Estimates, from a fitted model

# ML-estimated shear modulus [GPa]; ML-estimated compression modulus [GPa]; ML-estimated Debye temperature θ_D [K]; ML-estimated thermal conductivity [W m⁻¹ K⁻¹]; ML-estimated atomic volume Ω [Å³]
Bi₁.₉₅Ag₀.₀₅Te₃ (No. 166): 18.1 33.8 158 1.29 33.7
In₄NiRh: 42.3 100 246 38.6 19.24
F₆SnSr: 16.1 23.4 241 2.65 17.21
Ti0.97Zr0.03C: 189 240 916 40.2 10.69
Hf₂Al₀.₅Sn₀.₅C: 100 158 389 28.1 16.65
S₇Y₂Zr₂: 39.6 78 337 1.19 21.6
LaLi₅: 5.8 16.3 220 17.7 25.5
DyO₆Sr₂Ta: 78 146 427 2.49 14.15
CoFe₂Ge₂Li: 61 117 386 12.8 13.09
C₂Li₂Nd₂O₁₇S₆: 20.2 44.1 332 1.74 14.07
SmZr3Hg: 40.5 84 238 12.5 24.2
Eu₀.₅₄CoNi₃Sb₁₂: 44.6 84 255 6.4 23.0
Co₂O₃: 113 236 619 17.2 8.95
MoWV: 100 260 385 97 15.13
K0.8Li0.2Br: 8.4 16.4 176 1.50 33.0
AlC₄GeTi₆: 134 166 731 26.8 12.45
BaF₃Na: 30.8 55 352 2.69 15.58
TmFe2Si2: 73 140 414 13.1 14.91
CuMo₂O₈Sr: 27.6 63 331 2.13 14.59
Mg₂Si₀.₁₃₂Sn₀.₅₅Ge₀.₃₀₈Bi₀.₀₁ (No. 225): 38.0 47.7 396 2.85 23.9
LaHO2: 34.5 78 341 4.01 13.00
Al₀.₇₂V₀.₀₈Co₆.₃₂F₀.₈₈: 70 168 424 21.0 11.40
CrGe₂: 85 118 467 3.87 14.39
NbSe: 78 142 354 20.6 17.61
Al₇Ga₃P₁₀: 49.8 88 491 26.7 20.4
Fe5Sn2: 45.4 105 306 9.7 14.25
InIr₀.₀₃Rh₀.₉₇ (No. 221): 52 163 280 41.1 16.27
Dy₆O₁₁Si: 71 162 417 2.50 13.57
Cu₃In₂O₈Si: 48.5 126 417 3.10 11.71
FInSe: 21.1 45.3 218 2.75 21.3
Al₂CuO₇Sm₂: 83 164 520 3.18 11.30
Hg₀.₀₅Ga₀.₉₅: 26.1 59 255 35.3 19.36